Crystal	Theory	Remark	Predicted Tauc bandgap Eg [eV]
a-Si₂₂.₁La₁₂.₁B₁.₄O₆₄.₄	ML-r2SCAN with HSE06's shift	a learned potential made the glass; this method failed a lab check	6.51